According to ML-r²SCAN with HSE06 band edges, zirconium substituting for scandium in tetragonal scandium orthoniobate in I4_1/amd (remark: further charges may be stable) has a transition level above valence band (+1/0) of 4.39 eV.
At the ML-r²SCAN+rVV10 level, a Rh(100) contact to 1L-HfS2 shows a unrelaxed work of separation of 2.02 J/m².
At the ML-DFT-HSE06 level, Ni3PtO8 in P4332 shows a predicted band gap of 2.45 eV.
According to ML-DFT-r2SCAN, a neutral vacant zirconium site in tetragonal Zr4AuRh3 in P4/mmm (in the zirconium-rich limit) has a defect formation energy of 1.54 eV.
According to ML-r²SCAN+rVV10 with HSE06 band edges, Ir(001) on top of B-type pentoxide-type Nb2O5(111) has an electron barrier of 0.90 eV.
According to ML-r²SCAN with HSE06 band edges, strontium substituting for calcium in triclinic Ca4TiN4 in P-1 (optimal growth conditions for forming the defect) (remark: further charges may be stable) has a formation energy with Fermi level in mid gap of 0.23 eV.
According to ML-r²SCAN+rVV10 with HSE06 band edges, Ag(111) on top of SiO2(100) (rutile type) has an electron barrier of 2.09 eV.
At the ML-r²SCAN+rVV10 level, FeCo(110) on BiAlO3(11-20) (remark: this method failed a lab check) shows a work of separation of 2.29 J/m².
At the ML-r²SCAN with HSE06 band edges level, zinc substituting for aluminum in rhombohedral tetraaluminium tricarbide in R-3m (optimal growth conditions for forming the defect) (remark: further charges may be stable) shows a formation energy with Fermi level in mid gap of 1.21 eV.
At the ML-DFT-r2SCAN level, the TcIr/amorphous Al2O3 interface (remark: a learned potential made the glass; this method failed a lab check) shows an effective work function of 4.63 eV.
According to ML-DFT-r2SCAN, a (001) slab of orthorhombic Sc6ZrIn5 in Immm has an adsorption energy of H by r2SCAN of -1.05 eV.
According to ML-r²SCAN+rVV10, the (0001) surface of SrBi2O4 in R-3m (from the bulk band edges) has an ionization potential of 4.72 eV.
According to ML-r²SCAN+rVV10 with HSE06 band edges, a TaN(100) contact to 1L-SnO (remark: this method failed a lab check) has an electron barrier of 1.52 eV.
At the ML-DFT-PBEsol level, Y3Mg6Ag4Sn3Pt2Br2 in Cmmm shows a resistivity at 300 K of 27.7 μΩ cm.
According to ML-r²SCAN+rVV10, amorphous Si51Zn45Ni4 oxide (remark: a learned potential made the glass) has a formation energy of -2.42 eV/atom.
According to ML-DFT-r2SCAN, a (110) slab of monoclinic Nd2PtGe6 in C2/m has a work function of 4.00 eV.
At the ML-r²SCANh level, orthorhombic Sr2MgO2(SO4) in Pmma shows an energy of formation of -2.59 eV per atom.
According to ML-r²SCAN with HSE06 band edges, lithium substituting for calcium in fluorite calcium difluoride (remark: further charges may be stable) has a transition level above valence band (0/-1) of 2.35 eV.
According to ML-DFT-r2SCAN, a neutral vacant gadolinium site in triclinic Gd3LaO7 in P-1 (in the gadolinium-rich limit) has a defect formation energy of 12.59 eV.
According to ML-r²SCAN+rVV10, monoclinic C6H9Cl3O3 in P2_1 has a hole mass of 6.8 m_e.
At the ML-DFT-HSE06 level, Y2Hf7CuSn2O22 in Pc shows an electronic permittivity of 4.12.
According to ML-RPBE, a (010) slab of orthorhombic TeCu3S4 in Pmn2_1 has an adsorption energy of O by RPBE of 1.80 eV.
According to ML-r²SCAN+rVV10, Hf0.82Ge0.1Ti0.08O2 glass (remark: a learned potential made the glass) has a Young's modulus of 139 GPa.
At the ML-DFT-r2SCAN level, Pt2HfGa in Fm-3m shows a mean linear thermal expansion at 300 K of 13.4 ppm/K.
At the ML-r²SCAN+rVV10 with HSE06 band edges level, a film of PbI2(0001) [4H polytype] on NiF2(101) shows a valence offset (film less substrate) of 1.83 eV.
At the ML-DFT-r2SCAN level, orthorhombic Ba2PdAl3 in Fmmm shows a plasma frequency of 3.27 eV.
At the ML-DFT-r2SCAN level, a (100) slab of orthorhombic Ca2Mg2Sc6ZnC7 in Amm2 shows a work function of 2.82 eV.
According to ML-r²SCANh, triclinic ordered NaCd0.5Zn1.5GaTe4 in P1 has an electronic permittivity of 6.56.
At the ML-DFT-r2SCAN level, monoclinic Li2Mn(NH2)4 in P2_1/c shows a predicted band gap of 1.96 eV.
According to ML-DFT-r2SCAN, orthorhombic Gd2Y2ThS9 in Pnma has an electronic permittivity of 8.2.
At the ML-DFT-r2SCAN level, the (103) surface of BaIr2P2 in I4/mmm shows a surface energy of 0.82 J/m².
At the ML-r²SCAN+rVV10 with HSE06 band edges level, R-3m CaCN2(01-12) on R-3m CaGa2As2(10-14) shows a valence offset (film less substrate) of -3.42 eV.